Learned estimates of DFT results for possibly hypothetical materials (not calculations)

crystalline Y3Ag on amorphous HfO2 with 7 O/nm² between them by ML-DFT (r2SCAN) (remark: a learned potential made the glass) -> unrelaxed W_sep 3.8 J m-2
ScTa–Al2O3 interface by ML-DFT (r2SCAN) (remark: a learned potential made the glass) -> unrelaxed W_sep 4.0 J m-2
crystalline Ta3ZrN4–ZrO2 interface, with 2 interfacial O atoms per nm² by ML-DFT (r2SCAN) (remark: a learned potential made the glass) -> unrelaxed W_sep 3.8 J m-2
crystalline Hf3NbN4–SiO2 interface by ML-DFT (r2SCAN) (remark: a learned potential made the glass) -> unrelaxed W_sep 0.6 J m-2
PtV–HfO2 interface by ML-DFT (r2SCAN) (remark: a learned potential made the glass) -> unrelaxed W_sep 2.9 J m-2
largely disordered HfPt on amorphous ZrO2 with 4.5 O/nm² between them by ML-DFT (r2SCAN) (remark: a learned potential made the glass) -> unrelaxed W_sep 4.6 J m-2
AlPd–HfO2 interface, with 2 interfacial O atoms per nm² by ML-DFT (r2SCAN) (remark: a learned potential made the glass) -> unrelaxed W_sep 2.9 J m-2
MnZr–SiO2 interface by ML-DFT (r2SCAN) (remark: a learned potential made the glass) -> unrelaxed W_sep 2.4 J m-2
Pb–HfSiO4 interface by ML-DFT (r2SCAN) (remark: a learned potential made the glass) -> unrelaxed W_sep 0.1 J m-2
largely disordered MoTl on amorphous Al2O3 by ML-DFT (r2SCAN) (remark: a learned potential made the glass) -> unrelaxed W_sep 0.7 J m-2
crystalline NbRu–HfO2 interface by ML-DFT (r2SCAN) (remark: a learned potential made the glass) -> unrelaxed W_sep 3.2 J m-2
Zr3Ni–HfSiO4 interface by ML-DFT (r2SCAN) (remark: a learned potential made the glass) -> unrelaxed W_sep 2.7 J m-2
Pd3Zr–Al2O3 interface by ML-DFT (r2SCAN) (remark: a learned potential made the glass) -> unrelaxed W_sep 1.6 J m-2
crystalline Mo3Ag–Al2O3 interface by ML-DFT (r2SCAN) (remark: a learned potential made the glass) -> unrelaxed W_sep 1.7 J m-2
ScTa–SiO2 interface by ML-DFT (r2SCAN) (remark: a learned potential made the glass) -> unrelaxed W_sep 3.4 J m-2
MgNi on amorphous HfO2 by ML-DFT (r2SCAN) (remark: a learned potential made the glass) -> unrelaxed W_sep 2.0 J m-2